Machine-learning estimates, not calculations

- α-quartz SiO2, extra, interstitial O atom beside an extra, interstitial C atom: ML-estimated HSE06 complex binding energy for total charge +1 3.32 eV
- monoclinic HfO2, Te_O-Na_i pair: ML-predicted HSE06 energy gain upon Te_O(0) + Na_i(+1) → Te_O–Na_i(+1) 0.29 eV